Task: estimate the ML-HSE06 + SOC result for In0.1875Al0.0625Ga0.75As/GaAs0.1875Sb0.8125 on InP(001) (remark: this method failed a lab check).
Answer: hole barrier from the first layer into the second -0.61 eV